# Predictions of a model fitted to DFT for known or invented materials (not simulated directly)

- K5La4Hf4O16F (I-4, No. 82): ML-r2SCAN shifted to the HSE06 gap Δn (long-wavelength limit) 0.0174
- CuGe4N10H10Cl2 (P-1, No. 2): ML-r2SCAN+rVV10 shifted to the HSE06 gap Δn (long-wavelength limit) 0.069